Learned estimates of DFT results for materials that may not exist

When a crystalline WZrC2 gate on a-Al2O3 is calculated with ML-r2SCAN (remark: a learned potential made the glass), the unrelaxed work of separation is 1.44 J/m².
We ran ML-r2SCAN on a crystalline Lu gate on a-Al2O3 (remark: a learned potential made the glass) and found that its unrelaxed work of separation is 4.83 J/m².
We ran ML-r2SCAN on a Co3Hf gate on a-HfO2 (remark: a learned potential made the glass) and found that its unrelaxed work of separation is 3.04 J/m².
We ran ML-r2SCAN on a largely disordered LuY gate on a-HfO2, with 4.5 interfacial O atoms per nm² (remark: a learned potential made the glass) and found that its unrelaxed work of separation is 4.49 J/m².